Read every value below as a machine-learned estimate of what the stated method would give, not as a calculation or measurement. Some random noise has been added.

Here the binding energy (energy released when two neutral defects form a neutral pair) for substitutional Al on the Ge site paired with an interstitial Au atom at nearest-neighbour distance in SiGe, ordered as zinc blende (the real alloy is random) is given by ML-predicted HSE06 as 1.2 eV.
For the total binding energy (fully separated minus clustered, neutral charge states throughout) of a complex of one vacancy and one As and three Ga on adjoining lattice sites in silicon, ML-predicted HSE06 yields 5.13 eV.
In the ML-predicted HSE06 description of the 1NN complex of vanadium at an interstitial site with substitutional Zn in germanium, the pair binding strength (energy by which the neutral pair lies below its separate neutral constituents) is about 1.89 eV.
Density functional theory with ML-predicted HSE06 puts the incremental binding energy (separate cluster and interstitial minus the combined complex, all neutral) for the defect in Ge (Fd-3m) made by adding H at an interstitial site to a vacancy whose nearest neighbours include four Sn at about 1.6 eV.
Note on one S atom in an interstitial position trapped by the vacancy-centred As4V cluster in Ge: incremental binding energy (separate cluster and interstitial minus the combined complex, all neutral) with ML-predicted HSE06 is about 0.7 eV.
Note on Mn occupying one Ge site paired with the Hf interstitial at nearest-neighbour distance in germanium: pair dissociation energy (energy needed to split the neutral pair into isolated neutral defects) with ML-predicted HSE06 is about 2.50 eV.
Evaluating the complex binding energy (sum of the two neutral formation energies minus that of the neutral pair) for the first-neighbour pair formed by N on the Ge sublattice and Mg on the Si sublattice in SiGe, ordered as zinc blende (the real alloy is random) with ML-predicted HSE06 gives about 2.8 eV.
With the ML-predicted HSE06 functional, the interstitial detachment energy (cost of moving the added interstitial far from the cluster, all species neutral) for an extra Na atom between lattice sites attached to the vacancy-dopant cluster Te4V in silicon works out to 0.7 eV.
Note that the ML-predicted HSE06 binding energy for the Al interstitial and interstitial Ni side by side in SiGe (F-43m) (remark: all defects neutral) is 0.94 eV.
